Machine-learning estimates, not calculations

MgO [Fm-3m], nearest-neighbour configuration of the La_Mg substitutional defect and Ca at a site normally held by Mg | ML-estimated HSE06 (remark: shallow levels aren't counted) | transition level above valence band (+1/0): 6.45 eV
silicon, interstitial C next to interstitial Mn | surrogate HSE06 (remark: shallow levels aren't counted) | ε(+1/0) above the valence band maximum: 0.84 eV